Surrogate-model predictions (not simulated directly):

When amorphous B79H12Si9 at 2.146 g/cm³ is calculated with ML-r²SCAN (remark: a learned potential made the glass), the static relative permittivity is 15.3.

We ran ML-r²SCAN on amorphous MgGaON (37.7 at.% Mg, 10.6 at.% Ga, 47.5 at.% O and 4.1 at.% N) (remark: a learned potential made the glass) and found that its static relative permittivity is 10.6.

When amorphous Si88Na12 oxide is calculated with ML-r²SCAN (remark: a learned potential made the glass), the static relative permittivity is 4.48.

We ran ML-r²SCAN on amorphous Se-S-Hf (29 at.% S and 7 at.% Hf, balance Se) (remark: a learned potential made the glass) and found that its static relative permittivity is 7.9.

We ran ML-r²SCAN on amorphous SiLaAlON (23 at.% Si, 11.9 at.% La, 2.2 at.% Al, 54 at.% O and 8.8 at.% N) (remark: a learned potential made the glass) and found that its static relative permittivity is 11.4.

When amorphous S-Se-Sn-Ga (20 at.% Se, 18 at.% Sn and 12 at.% Ga, balance S) is calculated with ML-r²SCAN (remark: a learned potential made the glass), the static relative permittivity is 13.0.

We ran ML-r²SCAN on amorphous La-doped Y2O3 (8 cation % La) (remark: a learned potential made the glass) and found that its static relative permittivity is 18.7.

When amorphous Zr/Si-doped HfO2 (12 cation % Zr and 9 cation % Si) is calculated with ML-r²SCAN (remark: a learned potential made the glass), the static relative permittivity is 18.1.